Estimated by a model fitted to DFT

alpha-Al2O3, Mn on Al's site next to Zn on Al's site by estimated HSE06 (remark: shallow levels aren't counted) => transition level for -1/-2 relative to the VBM 4.11 eV
α-quartz SiO2, complex of a single N atom replacing O and Se on the O sublattice at nearest-neighbour separation by ML-predicted HSE06 (remark: shallow levels aren't counted) => +1/0 thermodynamic level (from VBM) 2.97 eV
monoclinic HfO2, complex of a Nb atom occupying a Hf site and a Be atom at an interstitial site by ML-predicted HSE06 (remark: shallow levels aren't counted) => thermodynamic charge transition level (-1/-2) from the valence band 5.61 eV
wurtzite GaN (space group P63mc), yttrium atom occupying a gallium site paired with a hydrogen interstitial by estimated HSE06 (remark: shallow levels aren't counted) => +1/-1 level relative to the VBM 2.83 eV
2H-AlN, Ca on Al's site next to Ga on N's site by ML-estimated HSE06 (remark: shallow levels aren't counted) => 0/-1 thermodynamic level (from VBM) 3.17 eV
4H-SiC, O on C's site next to interstitial Co by ML-predicted HSE06 (remark: shallow levels aren't counted) => thermodynamic +1/0 level above the valence band 2.6 eV